Values estimated by a neural network for real and hypothetical materials (not first-principles results).

When Be2 Cs6 F22 Ge3 in P21/c, #14 is calculated with ML-r2SCAN+rVV10, the bulk modulus is 23.8 GPa.

When Ba1 Hf1 O6 Rb1 Ta1 (010) in Cmcm, #63 is calculated with ML-RPBE, the adsorption energy of H by RPBE is 1.04 eV.

When monolayer HfSe2 on Pt(100) is calculated with ML-r2SCAN+rVV10, the unrelaxed work of separation is 1.46 J/m².

We ran ML-r2SCAN+U on K1 Mn8 O16 (100) in P1, #1 and found that its ionization potential is 5.18 eV.

We ran ML-DFT-r2SCAN on Al8 Cu1 Ir2 in Immm, #71 and found that its bulk modulus is 142 GPa.

We ran ML-DFT-HSE06 on LaSn2Mo2O7 in Fmmm and found that its estimated band gap is 0.15 eV.

When the GaP0.375As0.625/AlSb0.0625As0.9375 heterojunction on GaAs(001) is calculated with ML-HSE06 with spin–orbit coupling (remark: this method failed a lab check), the electron barrier from the first layer into the second is -0.15 eV.

We ran ML-r2SCAN+rVV10 with HSE06 band edges on a RbNdS2 (0001)/BaSe (100) stack (remark: 4f levels left out) and found that its valence offset (film less substrate) is 1.85 eV.